Machine-learning estimates, not calculations

We ran ML-estimated r2SCAN+rVV10 on the tetragonal CoPt(101)/cubic NbO(110) interface and found that its work of separation is 2 J m⁻².